NaAgO (space group P-1) / ML-r2SCANh (remark: without LO-TO splitting) / top optical phonon 523 cm-1